Estimates for ideal, clean interfaces

With surrogate r2SCAN+rVV10, we obtain for the CuAu(101)/ζ-Fe2N-structured V2C(111) interface (remark: this method has passed no lab check, and failed one on pairs that react) a work of separation of 2.92 J/m².
With surrogate r2SCAN+rVV10, we obtain for an enargite-type Cu3PSe4(010)/tetragonal Tb2O2Te(101) junction a work of separation of 0.67 J/m².
Calculations on the Ni(111)/SiC(10−10) (4H type) interface with surrogate r2SCAN+rVV10 (remark: this method failed its lab check) yield a work of separation of 3.6 J/m².
Calculations on a hexagonal Cr2AlC(10-10)/cubic SrTl(110) junction with surrogate r2SCAN+rVV10 yield a work of separation of 1.49 J/m².
Calculations on P4/mmm TiAlN2(001) [rock salt (100)] on I41/amd Sn(101) with surrogate r2SCAN+rVV10 yield a work of separation of 1.44 J/m².
Calculations on a NaCl-type HgPo(110)/face-centered cubic Au(110) junction with surrogate r2SCAN+rVV10 yield a work of separation of 1.64 J/m².
Calculations on a tetragonal CsAuCl3(112)/cubic LaAlO3(110) junction with surrogate r2SCAN+rVV10 yield a work of separation of 0.61 J/m².
Calculations on a tetragonal TiSb2(110)/CuAu-type NbIr(101) junction with surrogate r2SCAN+rVV10 yield a work of separation of 2.99 J/m².
With surrogate r2SCAN+rVV10, we obtain for an orthorhombic YGe3(010)/MgCu2-type HfMo2(110) junction a work of separation of 4.36 J/m².
With surrogate r2SCAN+rVV10, we obtain for a monoclinic YTaO4(001)/cubic CaO(100) junction a work of separation of 1.02 J/m².
Calculations on a CsCl-type YAg(100)/wurtzite CuI(11-20) junction with surrogate r2SCAN+rVV10 (remark: this method failed a lab check: work of separation) yield a work of separation of 1.82 J/m².
Calculations on an orthorhombic Nb2C(100)/chalcopyrite AgGaTe2(101) junction with surrogate r2SCAN+rVV10 (remark: this method failed a lab check: work of separation) yield a work of separation of 2.28 J/m².
With surrogate r2SCAN+rVV10, we obtain for Fm-3m Rh(111) on Pm-3m TmIn3(110) a work of separation of 3.39 J/m².
With surrogate r2SCAN+rVV10, we obtain for Pm-3n Nb3Ge(111) on I4/mcm Ni2B(110) a work of separation of 5.28 J/m².
With surrogate r2SCAN+rVV10, we obtain for a cubic TiC(100)/B2 SmRh(110) junction a work of separation of 2.54 J/m².
Calculations on P4/mmm CoPt(001) on Pnnm RuAs2(101) with surrogate r2SCAN+rVV10 (remark: this method failed a lab check: work of separation) yield a work of separation of 3.3 J/m².